ML estimates for possibly hypothetical materials (not calculations):

YMgAg (P-62m), (Ag_Mg + Mg_Ag) defect complex, charge: 0 by ML-r2SCAN → energy required to interchange two atoms on nearby lattice sites 0.63 eV
CuAlP2S6 (P21/c), (Al_Cu + Cu_Al) defect complex, charge: 0 by ML-r2SCAN → energy required to interchange two atoms on nearby lattice sites 1.60 eV
CrFe5Rh6 (Immm), Rh and Fe on each other's sites, charge: 0 by ML-r2SCAN → energy required to interchange two atoms on nearby lattice sites 0.20 eV
RbKSe3 (Cmc21), (K_Se + Se_K) defect complex, charge: 0 by ML-r²SCAN+rVV10 → energy required to interchange two atoms on nearby lattice sites 2.17 eV